Estimated by a model fitted to DFT

[ML-HSE06] m-HfO2, Co atom at an interstitial site beside N replacing an O atom (remark: shallow levels aren't counted): position of the -1/-2 level above the VBM = 5.27 eV